{"compound": "amorphous Al91Zr5Hf4 oxynitride with 26% N", "method": "ML-r2SCAN+rVV10", "remark": "a learned potential made the glass", "tensile modulus [GPa]": 178}
{"compound": "orthorhombic KCuUTe3", "space_group": "Cmcm", "method": "ML-r2SCAN+rVV10", "remark": "without LO-TO splitting", "maximum zone-center phonon frequency (no LO-TO splitting) [cm⁻¹]": 173}
{"compound": "orthorhombic Ti2Ta2O9", "space_group": "Pmmn", "method": "ML-HSE06", "estimated energy band gap [eV]": 3.9}
{"compound": "tetragonal Ba3RaIn3B2F23", "space_group": "I41/acd", "method": "ML-r²SCAN", "rigidity modulus [GPa]": 20}